Machine-learning estimates, not calculations

When BaNbO<sub>3</sub>(100) on a NaCl(110) substrate is calculated with surrogate r2SCAN+rVV10 (remark: this method failed a lab check: work of separation), the ideal work of separation is 0.93 J/m².

We ran surrogate r2SCAN+rVV10 on InTe(110) on a TiGe<sub>2</sub>(010) substrate and found that its ideal work of separation is 1.27 J/m².

When I4/mmm Sr3Ti2O7(001) on Pbca PdS2(001) is calculated with surrogate r2SCAN+rVV10, the ideal work of separation is 0.56 J/m².

When Mo<sub>3</sub>Si(100) on a TiC(100) substrate is calculated with surrogate r2SCAN+rVV10, the ideal work of separation is 2.78 J/m².

We ran surrogate r2SCAN+rVV10 on the Mg(0001)–TiSi-terminated Ti<sub>5</sub>Si<sub>3</sub>(0001) interface (remark: this method has passed no lab check, and failed one on pairs that react) and found that its ideal work of separation is 1.81 J/m².

We ran surrogate r2SCAN+rVV10 on Fm-3m Ag(111) on Fm-3m Al(100) and found that its ideal work of separation is 2.04 J/m².

When the Au(001)–MgWO<sub>4</sub>(010) interface is calculated with surrogate r2SCAN+rVV10 (remark: this method failed a lab check: a work of adhesion's change between two substrates), the ideal work of separation is 0.57 J/m².

We ran surrogate r2SCAN+rVV10 on Mg(0001) on PbO(001) (litharge structure) (remark: this method failed a lab check: a work of adhesion's change between two substrates) and found that its ideal work of separation is 0.32 J/m².

We ran surrogate r2SCAN+rVV10 on As<sub>2</sub>Te<sub>3</sub>(100) on an OsAl<sub>2</sub>(001) substrate and found that its ideal work of separation is 0.81 J/m².

When ZnSe(111)A on a ThO<sub>2</sub>(111) substrate is calculated with surrogate r2SCAN+rVV10, the ideal work of separation is 0.67 J/m².

We ran surrogate r2SCAN+rVV10 on Ho(10-10) on a PtSn(10-10) substrate and found that its ideal work of separation is 3.15 J/m².

We ran surrogate r2SCAN+rVV10 on the Ce(001)–PtSi(011) interface (remark: this method has passed no lab check, and failed one on pairs that react) and found that its ideal work of separation is 3.31 J/m².

We ran surrogate r2SCAN+rVV10 on PdTe(10-10) on a Pt<sub>2</sub>Si(100) substrate and found that its ideal work of separation is 1.49 J/m².

When Fm-3m Rh2P(110) on P-3m1 Ag2F(10-10) is calculated with surrogate r2SCAN+rVV10, the ideal work of separation is 1.69 J/m².

When Al3Sc(111) on PbWO4(001) (scheelite structure) is calculated with surrogate r2SCAN+rVV10 (remark: this method failed a lab check: a work of adhesion's change between two substrates), the ideal work of separation is 1.09 J/m².

When BeO(11-20) on an InP(111)A substrate is calculated with surrogate r2SCAN+rVV10, the ideal work of separation is 0.41 J/m².

When Pnma CoB(001) on 6H SiC(0001)A is calculated with surrogate r2SCAN+rVV10 (remark: this method failed a lab check: work of separation), the ideal work of separation is 5.41 J/m².

We ran surrogate r2SCAN+rVV10 on WSi<sub>2</sub>(101) on a Ba<sub>2</sub>ZrO<sub>4</sub>(001) substrate (remark: this method failed a lab check: work of separation) and found that its ideal work of separation is 1.38 J/m².

We ran surrogate r2SCAN+rVV10 on Fm-3m NiO(100) on I4/mmm Rb2HgO2(110) and found that its ideal work of separation is 0.68 J/m².

When Fm-3m Co2MnGe(110) on C2/m Pt3Si(10-1) is calculated with surrogate r2SCAN+rVV10, the ideal work of separation is 3.44 J/m².

We ran surrogate r2SCAN+rVV10 on Pmmn TaNi3(010) on Pm-3m FeRh(100) and found that its ideal work of separation is 4.67 J/m².

When I4/mcm RbN3(101) on Pna21 ZnCl2(110) is calculated with surrogate r2SCAN+rVV10, the ideal work of separation is 0.7 J/m².

When Fm-3m Co2MnSi(110) on Fm-3m Cu(100) is calculated with surrogate r2SCAN+rVV10, the ideal work of separation is 3.41 J/m².

We ran surrogate r2SCAN+rVV10 on R-3m PdCoO2(0001) on Pm-3m ZrIr3(100) and found that its ideal work of separation is 5.43 J/m².